Estimates, from a fitted model

# ML-estimated Debye temperature [K]; ML-estimated volume per atom [Å³]; ML-estimated thermal conductivity [W m⁻¹ K⁻¹]; ML-estimated Hill shear modulus [GPa]; ML-estimated polycrystalline Young's modulus [GPa]
TmRh2Os2 260 16.23 16.5 79 220
MnIn2Bi 150 25.0 12.7 18 47
LaPtAsO 240 18.69 2.81 41 110
Mn2.66Rh5B0.5C1.5 350 12.25 12.4 80 220
La5Au2 150 31.5 2.04 14 38
Sr3CdTiO6 410 14.25 1.36 59 150
Zr4Pd3Te16 170 28.1 3.53 19 47
GdYPd 180 25.3 7.2 20 53